Estimates for ideal, clean interfaces

YCu5(10-10)/Cu2SiSe3(010) by surrogate r2SCAN+rVV10 (remark: this method failed a lab check: work of separation) => ideal work of separation 2.2 J/m2
TbZn(110)/RbHoS2(10-14) by surrogate r2SCAN+rVV10 (remark: this method failed a lab check: work of separation) => ideal work of separation 1.3 J/m2
YZn(100)/MgAl2O4(100) by surrogate r2SCAN+rVV10 (remark: this method failed a lab check: work of separation) => ideal work of separation 2.5 J/m2
Cmcm ZrSi(010) on I-42m Ag2ZnSnS4(103) by surrogate r2SCAN+rVV10 (remark: this method failed a lab check: work of separation) => ideal work of separation 1.5 J/m2